A fitted model's guesses for materials that may not exist (not simulated directly)

We ran ML-r2SCAN+rVV10 on Rh (001)/NiSi (011) (remark: this method failed a lab check) and found that its work of separation is 4.70 J/m².

We ran ML-r2SCAN+rVV10 on Rh (111)/Mo$_2$N (001) (remark: this method failed a lab check) and found that its work of separation is 4.17 J/m².

We ran ML-r2SCAN+rVV10 on Cd(0001) on NiSi(111) (MnP structure) (remark: this method failed a lab check) and found that its work of separation is 1.63 J/m².

We ran ML-r2SCAN+rVV10 on Al$_3$Sc (111)/Sc$_2$O$_3$ (110) (remark: this method failed a lab check) and found that its work of separation is 1.14 J/m².

We ran ML-r2SCAN+rVV10 on Ni (111)/Ta$_2$C (01$\bar{1}$2) (remark: this method failed a lab check) and found that its work of separation is 4.17 J/m².

We ran ML-r2SCAN+rVV10 on Hf (0001)/MoO$_3$ (100) (remark: this method failed a lab check) and found that its work of separation is 4.68 J/m².

When Zn (0001)/AlF$_3$ (01$\bar{1}$2) is calculated with ML-r2SCAN+rVV10 (remark: this method failed a lab check), the work of separation is 0.27 J/m².

When Na(110) on LaOCl(001) (matlockite structure) is calculated with ML-r2SCAN+rVV10 (remark: this method failed a lab check), the work of separation is 0.24 J/m².